| crystal | symmetry | theory | permittivity at 633 nm (ε2) |
|---|---|---|---|
| ScGaZn | Cmcm | ML-r²SCAN | 20.6 |